Ba2PuFe11TcO18 (space group P2/m, monoclinic) by ML-r2SCAN+U -> conduction-band effective mass 17.7 m_0
Li2CdTe2 (space group R3m), at 300 K by ML-r2SCAN+rVV10 -> isotopically pure κ_ph 4.0 W/mK
(0001) Ti2CoN surface (space group P6_3/mmc, hexagonal) by an ML model of the study of adsorption in HSE06+D4 (starting from r2SCAN's structures) -> H2O adsorption energy (HSE06+D4) -1.29 eV
Rb2U7O22 (space group Pbam, orthorhombic) by ML-r2SCAN -> modulus of rigidity (G) 33.6 GPa
amorphous SiO2/HfO2 stack with an oxide layer whose cations are 75% boron and 25% scandium by ML-r2SCAN (remark: a learned potential made the glass; this method failed a lab check; the HfO2 is largely crystalline) -> gate threshold voltage shift -0.187 V
Li3LuAs2 (space group P-3m1, trigonal) by ML-r2SCAN -> hole effective mass 0.293 m_0
CuGeO3 (space group P4_2/nmc, tetragonal), V_O migration, ion charge: -2, path: the easiest by ML-r2SCAN+U on a learned potential's paths -> migration barrier E_m 0.86 eV
Ni8Cu3Mn4Sn2Ge2 (space group R-3m) by ML-r2SCAN -> modulus of rigidity (G) 44.4 GPa
Sr6Al8In8Ni3Ir3 (space group C2/m, monoclinic) by ML-r2SCAN -> formation energy -0.51 eV/atom
NaNi2Mo2N8 (space group Cm) by ML-r2SCAN+rVV10 -> estimated bandgap energy 0.00 eV
film of lead zirconate (011) on Ca4P2O(001) by ML-r2SCAN+rVV10 with HSE06 band edges -> VBO (PbZrO3 − Ca4P2O) -2.22 eV
(02-21) Ti2NbCo9 surface (space group R-3m, rhombohedral) by ML-r2SCAN -> workfunction 4.41 eV
amorphous Zr62Ti22Mg9Hf7 oxide by ML-r2SCAN+rVV10 (remark: a learned potential made the glass) -> E-modulus 137 GPa
La2O2(CO3) (space group Cmcm, orthorhombic) by ML-r2SCAN -> hole effective mass 1.95 m_0
(11-20) MgAlSbS surface (space group R3m, rhombohedral) by ML-r2SCAN+rVV10 -> IP 5.10 eV
MgV2O6 (space group Pbcn, orthorhombic) by ML-r2SCAN+U -> B_0 149 GPa